This document contains no calculations or measurements, only machine-learned estimates of what each named method would give. Some random noise has been added.

In the case of a Sc interstitial neighboring substitutional O on the Si site (Sc_{i}–O_{Si}) in zinc-blende Si0.5Ge0.5 (atomically ordered alloy), the binding energy Eb (neutral defects, energy cost of separating the pair) from surrogate HSE06 is 2.6 eV.
At the surrogate r²SCAN+rVV10 level, the relaxed separation energy per unit area for an interface holding F at 0.79 monolayer coverage between Ga (010) and ζ-Fe2N-type W2C (111) (remark: this method has passed no lab check, and failed one on pairs that react) is 1.29 J/m2.
Using surrogate r2SCAN, we find that the solute segregation energy (energy with the dopant at its preferred interface site less that with it in the semiconductor) for one Na atom in an interstitial position sitting between the a-Ta0.6Si0.4O2.3 film and the Si (100) surface (remark: an idealized interface; a learned potential made the glass) is about -3.0 eV.
Method: surrogate r2SCAN; property: relaxed work of adhesion; structure: the Os (0001)-on-fluorite-type PbF2 (110) interface carrying an amount of C equivalent to 0.20 ML (remark: not checked against measurements); value: 0.29 J/m2.
Within the surrogate r2SCAN approximation, the relaxed separation energy per unit area for the Na (110)/TaN-terminated TaN (0001) (ε-TaN type) boundary decorated with 3.2 atoms/nm² of C (remark: not checked against measurements) takes the value 1.61 J/m2.
Modelling the (F_{O} + Bᵢ) complex in ferroelectric orthorhombic HfO₂ with surrogate HSE06, one finds that the binding energy (positive = bound) for neutral defects is -0.6 eV.
Surrogate HSE06 | Cu on Mg's site next to Sb on O's site in MgO (Fm-3m) | pair binding energy (energy released on pairing) for neutral pair from neutral constituents | about 1.9 eV
